compound	symmetry	case	theory	remark	result
GaCuSbS	Pmn21, orthorhombic	-	ML-DD-RSH-CAM with spin-orbit coupling	-	estimated bandgap energy 0.49 eV
β-Al0.25In0.5Ga1.25O3/β-AlGaO3, strained to β-Al0.75In0.25GaO3 (010)	-	-	an ML model of a dielectric-dependent hybrid+SOC	this method failed a lab check	Ev(first layer) - Ev(second layer) 0.16 eV
GaAs0.5625P0.4375/In0.9375Al0.0625As0.6875Sb0.3125, strained to AlP (001)	-	-	ML-HSE06+SOC	this method failed a lab check	Ec(second layer) - Ec(first layer) -0.95 eV
glassy W-Zr-Al-O (cation ratio W:Zr:Al = 88:6:6)	-	-	ML-r2SCAN	a learned potential made the glass	static dielectric constant ε0 10.7
AlIn2KSb2Te2	P-421m, tetragonal	-	ML-r2SCAN+rVV10	-	G-modulus 17.0 GPa
TaO2 (100) [P42/mnm] contact on CdCl2 (0001) [R-3m]	-	-	ML-r2SCAN+rVV10 with HSE06 band edges	this method failed a lab check	n-type Schottky barrier 0.62 eV
caesium tetrafluoroborate (CsBF4)	Pnma, orthorhombic	fluorine vacancy (V_F)	ML-HSE06	further charges may be stable	charge-state transition level (+/0) referenced to the VBM 7.39 eV
YAg	Cmcm	Y and Ag on each other's sites, charge: 0	ML-r2SCAN	-	defect formation energy E_form of a closely spaced antisite pair 1.91 eV
NaKP3H2Br3	C2/c, monoclinic	-	ML-r2SCAN and r2SCAN+rVV10	-	low-frequency dielectric constant 5.98
Cd2SiAs4	Pnma	-	ML-r2SCAN	without LO-TO splitting	maximum zone-center phonon frequency (no LO-TO splitting) 405 cm⁻¹
Sr3Ag3Po2Sb6Rh3	P4	-	ML-r2SCAN+rVV10	-	enthalpy of formation -0.58 eV/atom
Ni(111) on Ga2O3(100) (β-gallia structure)	-	-	ML-r2SCAN+rVV10 with HSE06 band edges	-	n-type Schottky barrier 0.59 eV
magnesium chromium telluride MgCrTe3	Pnma, orthorhombic	-	ML-PBEsol	-	estimated bandgap energy 0.00 eV
TlFeO(CO3)	Ima2	-	ML-r2SCAN+U	without LO-TO splitting	maximum zone-center phonon frequency (no LO-TO splitting) 1490 cm⁻¹
Al4HfPtCa2Ge2(103) surface	P4mm, tetragonal	-	ML-r2SCAN	-	specific surface energy 1.15 J m-2
YZn (100) [Pm-3m]/CaO (100) [Fm-3m] interface, lattice match 2	-	-	ML-r2SCAN+rVV10	this method failed a lab check	interfacial work of separation 0.98 J m-2
CaGeN	P4/nmm	Ge migration by the interstitial mechanism, path: the easiest	ML-r2SCAN+rVV10 on a learned potential's paths	-	barrier height for migration 0.38 eV
Y2CaGeO6	R3, rhombohedral	antisite yttrium on the calcium sublattice (Y_Ca), defect formation energy minimized over growth conditions	ML-r2SCAN with HSE06 band edges	further charges may be stable	defect formation energy with EF halfway between the VBM and CBM -0.23 eV
Ba-Cu compound Ba5Cu	P4/mmm, tetragonal	-	ML-r2SCAN	-	estimated bandgap energy 0.00 eV
Hf3AlLaCa5Ge2O18	P3, trigonal	-	ML-r2SCAN	-	low-frequency dielectric constant 23.3
Si (100) contacted by HfMo2	-	-	ML-r2SCAN with HSE06 band edges	this method failed a lab check	n-type Schottky barrier 0.31 eV
VGa2	P6422	(10-11) surface	ML-r2SCAN	-	work function Φ 4.42 eV
Ar (110) [Fm-3m]/KCl (110) [Fm-3m] junction	-	-	ML-r2SCAN+rVV10 with HSE06 band edges	-	Ev(film) - Ev(substrate) -3.86 eV
CrSr2O4Cl	Pbcm, orthorhombic	-	ML-r2SCAN+U	without LO-TO splitting	maximum zone-center phonon frequency (no LO-TO splitting) 883 cm⁻¹
samarium nickel carbide Sm5Ni3C	P21/m, monoclinic	(10-2)-oriented surface	ML-RPBE	-	ΔE_ads(OH) at the RPBE level -2.01 eV
NbOsSe4 bilayer	-	-	ML-r2SCAN+rVV10	this method failed a lab check	work of adhesion 0.366 J m-2
lithium titanium niobium oxide LiTiNbO5	Pnma, orthorhombic	-	ML-HSE06	without LO-TO splitting	maximum zone-center phonon frequency (no LO-TO splitting) 988 cm⁻¹
phosphorus (P)	P-1, triclinic	substitutional tellurium dopant (Te_P)	ML-r2SCAN+rVV10 with HSE06 band edges	further charges may be stable	charge-state transition level (+/0) referenced to the VBM 1.21 eV
IrAu on amorphous Al2O3	-	-	ML-r2SCAN	a learned potential made the glass	unrelaxed work of adhesion 0.61 J m-2
TiHgSi	F-43m	-	ML-r2SCAN+rVV10	-	mean κ_lat at 300 K with no phonon–isotope scattering (r2SCAN phonon BTE) 4.9 W m⁻¹ K⁻¹
Mn6Bi9Te4Mo3(100) surface	P1, triclinic	-	ML-r2SCAN+rVV10	-	work function Φ 4.35 eV
Pb2ZrTiO6 (110) [I4mm] [perovskite (100)]/Ca2AsI (10-14) [R-3m] junction	-	-	ML-r2SCAN+rVV10 with HSE06 band edges	-	Ev(film) - Ev(substrate) -2.49 eV